ML estimates for known or invented materials.

We ran ML-DFT (r2SCAN) on ordered Hf0.5Zr0.5GeO4 (I-4, #82) and found that its m_e* is 1.71 mₑ. When C12H12Na2O14Rb2 (P-1) is calculated with ML-r2SCAN+rVV10, the m_e* is 6.7 mₑ. We ran ML-r2SCAN+rVV10 on Na5InF8 (Cmmm) and found that its m_e* is 0.65 mₑ. We ran ML-DFT (r2SCAN) on RbAgLa2F8 (Pmmm, #47) and found that its m_e* is 0.75 mₑ. When NaTl2US4 (P2/m) is calculated with ML-r2SCAN+rVV10, the m_e* is 4.9 mₑ. We ran ML-DFT (r2SCAN) on CaPa2N4 (Fd-3m, #227) and found that its m_e* is 1.98 mₑ. We ran ML-DFT (r2SCAN) on Bi3GeAsO9 (P2_1, #4) and found that its m_e* is 0.67 mₑ. We ran ML-r2SCAN+rVV10 on AuSbO2 (C2/c, #15) and found that its m_e* is 0.51 mₑ. We ran ML-r2SCAN+rVV10 on K3Br11 (P3m1, #156) and found that its m_e* is 0.78 mₑ. When Mg6HfO8 (Fm-3m, #225) is calculated with ML-DFT (r2SCAN), the m_e* is 0.40 mₑ. When K2CrF8 (C2/m, #12) is calculated with ML-DFT (r2SCAN), the m_e* is 15.9 mₑ. When LaSc3Ti3O12 (C2/m, #12) is calculated with ML-DFT (r2SCAN), the m_e* is 2.47 mₑ.